Estimates from a network trained on simulations for possibly hypothetical materials (not simulated directly)

Pbam Ca2SnO4(010) on Im-3m W(110) / ML-r2SCAN+rVV10 (remark: this method failed a lab check) / work of separation W_sep 3.10 J/m²
tetragonal TaO₂(100) on a tetragonal BaTe₂(112) substrate, coincidence cell 2 / ML-r2SCAN+rVV10 (remark: this method failed a lab check) / work of separation W_sep 1.05 J/m²